Properties predicted by machine learning for known or invented materials

1. Y3PdAgAuGa3 in P-6: ML-r²SCAN longitudinal elastic wave velocity (vl) 4.37 km s⁻¹
2. MnAl in Cm: ML-r²SCAN root-mean-square Fermi velocity 2.89 ×10⁵ m/s
3. Ba2LaMn2NbO8 in I4/mcm: ML-r²SCAN width of the magnon spectrum 40 meV
4. Y2AgGe2 in P4/mbm: ML-r²SCAN TD 325 K
5. Ca4Bi3Pd2Au24 in P-6m2: ML-r²SCAN smallest principal Drude plasma energy ħω_p 3.35 eV
6. MgP2 in P43212, Si on P's site: ML-DD-RSH-CAM (remark: further charges may be stable) trap depth Ec − Et (0/1-) 1.08 eV
7. hafnium lutetium oxynitride glass (Lu/(Hf+Lu) = 0.21, N/(N+O) = 0.54): ML-r²SCAN+rVV10 (remark: a learned potential made the glass) mean nearest-neighbour bond distance 2.165 Å
8. YPdMg in P6_3/mmc: ML-r²SCAN phonon band center 140 cm⁻¹
9. C8H8WNO9 in P1: ML-r²SCAN+rVV10 hydrostatic bulk modulus 16 GPa
10. Sr14CaMg in P4/mmm: ML-r²SCAN reflectance at 650 nm 73.3 %
11. Y8As3Se5 in R-3m: ML-r²SCAN+rVV10 universal anisotropy 1.08
12. LiIn(NH2)4 in P2_1/c: ML-r²SCAN+rVV10 shifted to the HSE06 gap photon energy at which the direct absorption coefficient reaches 10 μm⁻¹ 5.27 eV
13. BrLaTh2O6 in P-3m1: ML-HSE predicted band gap with SOC 3.93 eV
14. SrMnTi2O6 in P4_2mc: ML-r²SCAN+U and HSE06 absolute infrared intensity of the most intense band 3984 km/mol
15. MgGaPaO5 in C2/c: ML-r²SCAN shifted to the HSE06 gap photon energy at which the direct absorption coefficient reaches 1 μm⁻¹ 5.52 eV
16. ScTiMo2C3 in Cm: ML-r²SCAN average interband ε₂ between 800 and 2500 nm 31.3